Formula  Method  Remark  Effective work function [eV]
crystalline TlW on amorphous HfO2  ML-r2SCAN  a learned potential made the glass; this method failed a lab check  3.98
crystalline Nb3Ti on amorphous HfSiO4  ML-r2SCAN  a learned potential made the glass; this method failed a lab check  4.03